# Output of a DFT surrogate for known or invented materials

Calculations on Ba35Dy5P8Pb24 (space group Pmc21, #26) with ML-r2SCAN yield a mean imaginary dielectric constant ε₂ due to interband transitions at wavelengths of 800 to 2500 nm of 9.7.
Calculations on TiZn2Cu4Re8Ir3 (space group R3m, #160) with ML-r2SCAN yield a mean imaginary dielectric constant ε₂ due to interband transitions at wavelengths of 800 to 2500 nm of 47.3.
Calculations on BaPdMgBi2 (space group P21/m, #11) with ML-r²SCAN+rVV10 yield a mean imaginary dielectric constant ε₂ due to interband transitions at wavelengths of 800 to 2500 nm of 17.3.
With ML-r2SCAN, we obtain for DyNi4Au (space group F-43m, #216) a mean imaginary dielectric constant ε₂ due to interband transitions at wavelengths of 800 to 2500 nm of 47.9.
Calculations on SrYZn5InGa2 (space group C2/m, #12) with ML-r2SCAN yield a mean imaginary dielectric constant ε₂ due to interband transitions at wavelengths of 800 to 2500 nm of 39.4.
Calculations on PtPd4Au (space group P42/mcm) with ML-r2SCAN yield a mean imaginary dielectric constant ε₂ due to interband transitions at wavelengths of 800 to 2500 nm of 51.1.
With ML-r2SCAN, we obtain for Ba4Ga8Ge6PtRh (space group Cmmm, #65) a mean imaginary dielectric constant ε₂ due to interband transitions at wavelengths of 800 to 2500 nm of 33.4.
With ML-r2SCAN, we obtain for HfCoSb2 (space group P4/nmm) a mean imaginary dielectric constant ε₂ due to interband transitions at wavelengths of 800 to 2500 nm of 34.8.
Calculations on BaCoRuB2 (space group I-4m2, #119) with ML-r2SCAN yield a mean imaginary dielectric constant ε₂ due to interband transitions at wavelengths of 800 to 2500 nm of 11.5.
Calculations on Sc2MgHfN (space group P4/mmm, #123) with ML-r2SCAN yield a mean imaginary dielectric constant ε₂ due to interband transitions at wavelengths of 800 to 2500 nm of 17.2.
Calculations on Er10Hf3Zr3Pd4Au20 (space group R-3m) with ML-r2SCAN yield a mean imaginary dielectric constant ε₂ due to interband transitions at wavelengths of 800 to 2500 nm of 41.2.
Calculations on Sr4RuAg (space group F-43m, #216) with ML-r2SCAN yield a mean imaginary dielectric constant ε₂ due to interband transitions at wavelengths of 800 to 2500 nm of 32.3.
Calculations on ZrPd2AsP (space group P4/nmm, #129) with ML-r2SCAN yield a mean imaginary dielectric constant ε₂ due to interband transitions at wavelengths of 800 to 2500 nm of 36.2.
Calculations on SrBaNbIr2 (space group I-4m2) with ML-r2SCAN yield a mean imaginary dielectric constant ε₂ due to interband transitions at wavelengths of 800 to 2500 nm of 19.3.
With ML-r2SCAN, we obtain for LaNbGe3 (space group P63/mmc, #194) a mean imaginary dielectric constant ε₂ due to interband transitions at wavelengths of 800 to 2500 nm of 22.2.
Calculations on La2Ir4Ga3Au (space group P-4m2, #115) with ML-r2SCAN yield a mean imaginary dielectric constant ε₂ due to interband transitions at wavelengths of 800 to 2500 nm of 35.4.